| Compound | Symmetry | Method | Remark | Result |
|---|---|---|---|---|
| Ba8Hf3Zr5O24 | R-3m | ML-DFT (r2SCAN) | - | predicted energy band gap 3.85 eV |
| Sb2O3 | P2_1/c | ML-DFT (r2SCAN) | - | me* 1.04 m0 |
| amorphous Al0.6Ge0.4O1.7/InAs interface | - | ML-r2SCAN with hybrid band edges | a learned potential made the glass; this method failed a lab check | ΔEc (Al0.6Ge0.4O1.7 relative to InAs) 2.81 eV |
| Au4Sn | C2/m | ML-r2SCAN+rVV10 | - | bare plasma frequency ωpl 6.86 eV |